{"formula": "monoclinic MgZrO3", "sg": "Cm, #8", "xc": "ML-HSE", "high-frequency dielectric constant": 3.55}